Estimates for ideal, clean interfaces

| Compound | Method | Remark | Interfacial work of separation [J/m^2] |
|---|---|---|---|
| hexagonal scandium diboride (0001)/hexagonal Ti2GaC(0001) | surrogate r2SCAN+rVV10 | - | 8.99 |
| I-42m Cu2CdSnTe4(001) on I4/mmm Sr3Ti2O7(001) | surrogate r2SCAN+rVV10 | - | 0.51 |
| Cmce KO(110) on P-4m2 CdZnTe2(001) [zincblende (100)] | surrogate r2SCAN+rVV10 | - | 0.65 |
| cubic MgAg(100)/ZrSi2-type hafnium digermanide (010) | surrogate r2SCAN+rVV10 | - | 2.02 |
| tetragonal yttrium tetraboride (001)/fcc palladium(100) | surrogate r2SCAN+rVV10 | - | 3.97 |
| fcc cobalt(111)/hexagonal molybdenum mononitride (11-20) | surrogate r2SCAN+rVV10 | - | 3.58 |
| cubic TmAu(110)/hexagonal zinc oxide (10-10) | surrogate r2SCAN+rVV10 | this method failed a lab check: work of separation | 2.41 |
| palladium(001) on a magnesium fluoride (100) (rutile structure) substrate | surrogate r2SCAN+rVV10 | this method failed a lab check: a work of adhesion's change between two substrates | 0.45 |
| Pnma HfSi(210) on Fm-3m PmPo(100) | surrogate r2SCAN+rVV10 | - | 1.4 |
| cubic MgAu(100)/cubic lithium chloride (100) | surrogate r2SCAN+rVV10 | this method failed a lab check: work of separation | 0.38 |
| Au(001) on SrMoO3(110) (cubic perovskite structure) | surrogate r2SCAN+rVV10 | this method has passed no lab check, and failed one on pairs that react | 1.42 |
| P6/mmm SrPd5(11-21) on P2/c InTaO4(010) | surrogate r2SCAN+rVV10 | this method failed a lab check: work of separation | 1.5 |
| P6/mmm TiB2(0001) on Pm-3m CoGa(111) | surrogate r2SCAN+rVV10 | - | 5.28 |
| NaCl-type sodium hydride (100)/monoclinic bismuth dioxide (100) | surrogate r2SCAN+rVV10 | - | 0.78 |
| NaTl-type LiGa(111)/hexagonal vanadium aluminum carbide (0001) | surrogate r2SCAN+rVV10 | - | 2.85 |
| fcc rhodium(100)/orthorhombic zirconium monosilicide (010) | surrogate r2SCAN+rVV10 | - | 6.21 |